Machine-learning estimates, not calculations

orthorhombic BaSiN₂(010) covered by AlB2-type ThNi₂(101̄1) by surrogate r²SCAN+rVV10 (remark: this method failed a lab check: work of separation) => work of separation 0.71 J m⁻²
orthorhombic ScSi(010) covered by rhombohedral Ti₂O₃(112̄0) by surrogate r²SCAN+rVV10 => work of separation 1.52 J m⁻²
cubic HoTl(111) covered by orthorhombic ScSi(010) by surrogate r²SCAN+rVV10 => work of separation 1.88 J m⁻²
rhombohedral GaF₃(011̄2) covered by hexagonal Zn(101̄0) by surrogate r²SCAN+rVV10 (remark: this method failed a lab check: work of separation) => work of separation 0.57 J m⁻²
rutile RuO₂(100) covered by orthorhombic FeAl₃Si₂(100) by surrogate r²SCAN+rVV10 => work of separation 3.18 J m⁻²
I4/mmm K2UO4(001) on Pnnm RuSb2(010) by surrogate r²SCAN+rVV10 => work of separation 0.33 J m⁻²
tetragonal CuInS₂(103) covered by fcc Pt(100) by surrogate r²SCAN+rVV10 (remark: this method failed a lab check: work of separation) => work of separation 2.51 J m⁻²
orthorhombic InGaN₂(010) [wurtzite (10-10)] covered by orthorhombic FeAl₆(001) by surrogate r²SCAN+rVV10 (remark: this method failed a lab check: work of separation) => work of separation 2.45 J m⁻²
TaN(101̄0) [P6̄m2] covered by hexagonal LiPd(101̄0) by surrogate r²SCAN+rVV10 => work of separation 2.16 J m⁻²
monoclinic BiSe₂(101̄) covered by 1T-PtTe₂(0001) by surrogate r²SCAN+rVV10 (remark: this method failed a lab check: work of separation) => work of separation 0.39 J m⁻²
α-Pt₂Si(112) covered by orthorhombic PtSi(100) by surrogate r²SCAN+rVV10 => work of separation 2.79 J m⁻²
R-3c Ti2O3(11-20) on Fm-3m Mg2Sn(111) by surrogate r²SCAN+rVV10 (remark: this method failed a lab check: work of separation) => work of separation 0.78 J m⁻²
monoclinic MgWO₄(010) covered by bcc V(100) by surrogate r²SCAN+rVV10 (remark: this method failed a lab check: work of separation) => work of separation 1.93 J m⁻²
anti-ThCr2Si2-type Gd₂BiO₂(001) covered by C15 YRh₂(111) by surrogate r²SCAN+rVV10 => work of separation 2.81 J m⁻²
CsCl-type PrHg(100) covered by fcc Cu(100) by surrogate r²SCAN+rVV10 => work of separation 2.57 J m⁻²
orthorhombic Ag₃Sn(001) covered by hexagonal TaS₂(0001) by surrogate r²SCAN+rVV10 => work of separation 0.94 J m⁻²
tetragonal Ta₃B₂(100) covered by trigonal PtSe₂(0001) by surrogate r²SCAN+rVV10 => work of separation 1.95 J m⁻²
cubic LuMg(110) covered by cubic ScS(100) by surrogate r²SCAN+rVV10 => work of separation 1.5 J m⁻²
cubic NiAl(111) covered by cubic MgPd(111) by surrogate r²SCAN+rVV10 => work of separation 3.21 J m⁻²
Fd-3m LiZn(110) on P42/mnm IrO2(110) by surrogate r²SCAN+rVV10 => work of separation 3.2 J m⁻²
tetragonal Ni₃P(110) covered by rhombohedral MoB₂(101̄1) by surrogate r²SCAN+rVV10 => work of separation 3.72 J m⁻²
hcp Er(0001) covered by orthorhombic YGe(010) by surrogate r²SCAN+rVV10 => work of separation 2.48 J m⁻²
rhombohedral NaScO₂(101̄4) covered by hexagonal WN(0001) by surrogate r²SCAN+rVV10 (remark: this method failed a lab check: work of separation) => work of separation 1.61 J m⁻²
bcc Li(100) covered by orthorhombic Y₄C₅(110) by surrogate r²SCAN+rVV10 => work of separation 1.42 J m⁻²
hexagonal Sr(0001) covered by tetragonal FeNi(101) by surrogate r²SCAN+rVV10 => work of separation 2.1 J m⁻²
cubic CuI(100) covered by hexagonal TaB₂(101̄2) by surrogate r²SCAN+rVV10 (remark: this method failed a lab check: work of separation) => work of separation 1.51 J m⁻²
orthorhombic OsP₂(101) covered by chalcopyrite MgGeP₂(001) by surrogate r²SCAN+rVV10 => work of separation 2.34 J m⁻²
rhombohedral GaF₃(101̄4) covered by cubic CuBr(110) by surrogate r²SCAN+rVV10 => work of separation 0.46 J m⁻²
I4/mcm Zr2Ni(101) on Pm-3m ErMg(100) by surrogate r²SCAN+rVV10 => work of separation 2.71 J m⁻²
anti-ThCr2Si2-type La₂BiO₂(103) covered by tetragonal NbAs(101) by surrogate r²SCAN+rVV10 => work of separation 1.36 J m⁻²
cubic InAs(110) covered by hexagonal YCu₅(0001) by surrogate r²SCAN+rVV10 (remark: this method failed a lab check: work of separation) => work of separation 1.78 J m⁻²
orthorhombic CrB(021) covered by D022 NbGa₃(101) by surrogate r²SCAN+rVV10 => work of separation 4.5 J m⁻²